Machine-learning estimates for real and hypothetical materials (not simulated directly)

[ML-r²SCAN with HSE06 band edges] RhSi–N-terminated diamond(001) interface (remark: this method failed a lab check): electron injection barrier = 3.17 eV
[ML-r²SCAN+rVV10] SiO₃ (No. 33): formation enthalpy = -2.16 eV atom⁻¹
[ML-r²SCAN+rVV10] Na₂LaPuSe₄ (No. 10): shear elastic modulus = 24.2 GPa
[ML-r2SCAN] TaCoSi (Pnma): plasma frequency ω_p = 1.48 eV
[ML-r2SCAN] VRu (No. 129), (102) surface: E_vac − E_F = 4.54 eV
[ML-HSE06 with spin–orbit coupling] In₀.₇₅Al₀.₂₅As₀.₄₃₇₅P₀.₅₆₂₅/InAlP (In content 87.5%) heterojunction (substrate: GaAs(001)) (remark: this method failed a lab check): VBO (first layer relative to the second layer) = 0.21 eV
[ML-r2SCAN] Ti6Re9Mo7Pt6Rh6 (R-3): estimated energy gap = 0.00 eV
[ML-r²SCAN+rVV10] amorphous Si82B10Al8 oxynitride with 40% N (remark: a learned potential made the glass): ΔE_f = -2.08 eV atom⁻¹
[an ML model of the study of a defect (r²SCAN, against HSE06's band edges)] Ca₂CdTeO₆ (No. 14), interstitial nitrogen (remark: further charges may be stable): defect formation energy at mid-gap under the most favorable growth conditions = 5.28 eV
[ML-r²SCAN+rVV10 with HSE06 band edges] Ir(001) deposited on scheelite-type SrMoO₄(112): electron injection barrier = 1.53 eV
[ML-r²SCAN+rVV10] Mg₄TiSi₃N₈ (No. 26): bulk modulus B_0 = 176 GPa
[ML-r²SCAN+rVV10] Mn₃Hg₃Sb₂P (No. 63): shear elastic modulus = 17.8 GPa
[ML-r²SCAN+rVV10] amorphous 56.2ZnO·25Ga₂O₃·18.7WO₃ (remark: a learned potential made the glass): Young's modulus (Y) = 78 GPa
[ML-r²SCAN+rVV10] C₇H₁₄Cl₂N₄O₂Zn (No. 2): effective mass of electrons = 8.2 mₑ
[ML-r²SCAN+rVV10 with HSE06 band edges] tetragonal ZnF₂(100)/trigonal CaMg₂As₂(0001) heterojunction: VBO (film relative to the substrate) = -5.00 eV
[ML-r²SCAN+rVV10 with HSE06 band edges] TiAl(101) deposited on antifluorite-type Na₂O(111): electron injection barrier = 2.38 eV